Estimated by a model fitted to DFT

Calculations on CoAl$_{2}$O$_{4}$ (110) with a NiSi$_{2}$ (111) overlayer with surrogate r²SCAN+rVV10 (remark: this method failed a lab check: work of separation) yield a work of separation of 1.46 J/m².
With surrogate r²SCAN+rVV10, we obtain for ZnSiO$_{3}$ (110) with an Ir (111) overlayer (remark: this method failed a lab check: work of separation) a work of separation of 1.42 J/m².
Calculations on Cu$_{3}$TaS$_{4}$ (110) with a RbDyO$_{2}$ (10-14) overlayer with surrogate r²SCAN+rVV10 yield a work of separation of 0.98 J/m².
Calculations on Pt (111) with a CuS (0001) overlayer with surrogate r²SCAN+rVV10 yield a work of separation of 2.31 J/m².
Calculations on BeTe (110) with a CrO$_{2}$ (110) overlayer with surrogate r²SCAN+rVV10 (remark: this method failed a lab check: work of separation) yield a work of separation of 0.96 J/m².
Calculations on hexagonal CdSe (11-20) with a trigonal GeO$_{2}$ (01-11) overlayer with surrogate r²SCAN+rVV10 yield a work of separation of 0.77 J/m².
With surrogate r²SCAN+rVV10, we obtain for YSi (001) with a Ta$_{2}$GaC (0001) overlayer a work of separation of 3.17 J/m².
With surrogate r²SCAN+rVV10, we obtain for Fm-3m Fe3Al(100) on Pnma CaSnO3(010) (remark: this method failed a lab check: work of separation) a work of separation of 2.68 J/m².
Calculations on ilmenite-type CaSnO$_{3}$ (0001) with a LaRh$_{2}$ (111) overlayer with surrogate r²SCAN+rVV10 (remark: this method failed a lab check: work of separation) yield a work of separation of 1.87 J/m².
With surrogate r²SCAN+rVV10, we obtain for the interface between Ca (001) and B-terminated YB$_{2}$ (0001) (aluminium diboride type) (remark: this method has passed no lab check, and failed one on pairs that react) a work of separation of 3.66 J/m².
Calculations on Pnma Ni2Si(101) on R-3m Ca2PI(0001) with surrogate r²SCAN+rVV10 (remark: this method failed a lab check: work of separation) yield a work of separation of 0.47 J/m².
With surrogate r²SCAN+rVV10, we obtain for Pmn21 WTe2(001) on Cmcm YSi(001) a work of separation of 0.8 J/m².
With surrogate r²SCAN+rVV10, we obtain for Sr$_{3}$V$_{2}$O$_{8}$ (01-12) with a Zn$_{2}$PN$_{3}$ (100) overlayer a work of separation of 1.09 J/m².
With surrogate r²SCAN+rVV10, we obtain for cubic PbTiO$_{3}$ (110) with a MnPt (110) overlayer (remark: this method failed a lab check: work of separation) a work of separation of 1.71 J/m².
With surrogate r²SCAN+rVV10, we obtain for hexagonal MoTe$_{2}$ (0001) with a ZnSiO$_{3}$ (110) overlayer a work of separation of 0.36 J/m².
Calculations on KH (110) with a V$_{3}$Ge (100) overlayer with surrogate r²SCAN+rVV10 (remark: this method failed a lab check: work of separation) yield a work of separation of 1.14 J/m².